| crystal | symmetry | system | method | remark | result |
|---|---|---|---|---|---|
| Ta₄Pt₃Se₁₆ | C2/m | - | ML-r2SCAN+rVV10 | - | predicted band gap 0.0 eV |
| CaAs2Se4 | P21/m | Se on As's site | ML-r2SCAN+rVV10 with HSE06 band edges | further charges may be stable | transition level above valence band (+1/0) 0.4 eV |